ML-DFT (r2SCAN) predicts that amorphous 43.6Al2O3–36.1SiO2–6.8Ta2O5–13.5TiO2 (mol%) (remark: a learned potential made the glass) has a ΔE_form of -3.05 eV atom⁻¹.
ML-DFT (r2SCAN) predicts that amorphous Sc0.41Si0.33Ti0.26O1.305N0.326 (remark: a learned potential made the glass) has a ΔE_form of -2.82 eV atom⁻¹.